Values estimated by a neural network for known or invented materials (not calculations):

crystal	space group	theory	ε(0)
Sn₂HfSr₃O₉	P3̄m1, no. 164	ML-DFT (r2SCAN)	27.9
Cs₃SbO₃	P2₁3, no. 198	ML-r²SCAN and r²SCAN+rVV10	8.1
Mn₃B₇O₁₃Br	P422, no. 89	ML-r²SCAN+U and HSE06	8.9
GePbBr2	P-31m	ML-r²SCAN+D4	28.0
Sn₂MnY₆S₁₄	P3, no. 143	ML-r²SCAN and PBEsol+U	18.2
GaInTeO₆	P3̄1c, no. 163	ML-r²SCAN+U and HSE06	11.1
Al₂Mo₃O₁₂ (aluminium molybdate)	R3̄, no. 148	ML-DFT (r2SCAN)	6.25
H₂₃C₁₄S₃I₁₀N₃	P1̄, no. 2	ML-DFT (r2SCAN)	8.4
ordered AgIn₀.₅Ga₀.₅Te₂	I4̄, no. 82	ML-r²SCANh	11.4
Y₂TeS₂	Immm, no. 71	ML-r²SCAN and r²SCAN+rVV10	13.4
BaNa8Rh2O8	Pma2	ML-DFT (r2SCAN)	10.5
CrAlLa₂S₆	P2₁2₁2₁, no. 19	ML-r²SCAN and r²SCAN+rVV10	18.0
Al₇KTe₁₁	C2/m, no. 12	ML-r²SCAN and r²SCAN+rVV10	10.9
YAu₂RbSe₄	I222, no. 23	ML-r²SCAN and r²SCAN+rVV10	12.6
Sn2O3	C2/m	ML-r²SCAN and r²SCAN+rVV10	11.2
MgSrSe₂	Pm, no. 6	ML-r²SCAN and r²SCAN+rVV10	11.0
Sr3MgOsO6	R-3c	ML-PBEsol+U	14.7
AlLaFeO₄	P2₁2₁2₁, no. 19	ML-DFT (r2SCAN)	18.9
Na₄SiO₄ (tetrasodium silicate)	P2₁/c, no. 14	ML-DFT (r2SCAN)	6.10
ZnI₂ (zinc(II) iodide)	P2₁3, no. 198	ML-PBE0	6.7
Ga(CO3)F	P4/ncc	ML-DFT (r2SCAN)	7.4
La₃BaSbSi₃O₁₃	P2₁, no. 4	ML-DFT (r2SCAN)	14.8
NaRuZr2F11	C2	ML-r²SCAN and HSE06	7.0
V₅Cs₃O₁₄	P31m, no. 157	ML-r²SCANh	13.4
TaVFeO₆	P4₂nm, no. 102	ML-r²SCAN+U and HSE06	80
Sc₂AgLiO₄	P3̄m1, no. 164	ML-r²SCANh	15.8
TmSbO₄	C2, no. 5	ML-DFT (r2SCAN)	14.4
TiBaK₂S₅	P2₁, no. 4	ML-r²SCAN and HSE06	10.4
Sc₂Pt₂O₉H₄	P4₂/m, no. 84	ML-r²SCAN+rVV10	11.7
ordered Ba₀.₅Sr₁.₅CoAsO₆	C2/m, no. 12	ML-r²SCAN+U and HSE06	29.8
Hg₂Ba₉Te₉	I4/mmm, no. 139	ML-r²SCAN and r²SCAN+rVV10	13.8
In₂GeTe₆	C2/c, no. 15	ML-r²SCAN and r²SCAN+rVV10	18.1